Values estimated by a neural network for known or invented materials.

monoclinic Cu3V4O12 in No. 8 was studied in ML-r2SCAN+U, where its plasma frequency equals 0.7 eV.
the amorphous Zn0.6Be0.4O1.37N0.15/GaN heterojunction was studied in ML-r2SCAN with hybrid band edges (remark: a learned potential made the glass; this method failed a lab check), where its electron tunneling barrier equals 0.9 eV.